Values estimated by a neural network for real and hypothetical materials

1. LaFe4Al (Cmmm), (010) surface: ML-r2SCAN+rVV10 work function 3.13 eV
2. La3RhC5 (P-1): ML-r2SCAN+rVV10 shear modulus 39.3 GPa
3. amorphous Si–Al–Y–O–N (18.9 at.% Si, 11.8 at.% Al, 6.3 at.% Y, 59.2 at.% O and 3.8 at.% N): ML-hybrid DFT (HSE06) (remark: a learned potential made the glass) predicted gap with tail states 5.12 eV
4. HfZr2Zn (Cccm): ML-DFT (r2SCAN) shear modulus 46.8 GPa